Calculated results with some random noise added

[approximate HSE06] 3C-SiC, V_C-V_Si complex (remark: v_Si can rearrange into a lower defect): association energy for v_C(0) + v_Si(-1) → v_C–v_Si(-1) = 3.82 eV
[approximate HSE06] monoclinic HfO2, C at an O site next to N in place of one O atom (remark: the host may rearrange around C_O–N_O(+5); the host may rearrange around C_O(+6); C_O(+6) may not be converged; a level of C_O–N_O may be missing): binding energy of the pair in charge state +5 = 3.09 eV